Q: What does ML-r²SCAN give for Zn in Pt at 600 K?
A: The free energy of segregation to grain boundaries is 0.01 eV.

Q: What does ML-r²SCAN give for the Ag(Tl) alloy at 550 K?
A: The free energy of segregation to grain boundaries is -0.25 eV.